Within ML-r2SCAN+rVV10 with HSE06 band edges, α-In2Se3 monolayer (octahedral In down) in contact with Au(111) (remark: this method failed a lab check) is found to have an electron Schottky barrier of -0.4 eV.

CuIn2AgS4 (I-42m) was studied in ML-DFT-r2SCAN, where its modulus of rigidity equals 20 GPa.

Within ML-DFT-r2SCAN, Pd5B2 on 4H-SiC(0001) is found to have an interfacial energy of 1.3 J m⁻².

Within ML-r2SCAN+rVV10, MgYLaO4 (Pnma) is found to have an estimated electronic band gap of 3.9 eV.